# Values estimated by a neural network for materials that may not exist (not first-principles results)

Y6Mg23Ir [Fm-3m] was studied in ML-r²SCAN, where its interband ε2 (1 eV) equals 52.
Sr2Ir3Pt [R-3m] was studied in ML-r²SCAN, where its interband ε2 (1 eV) equals 53.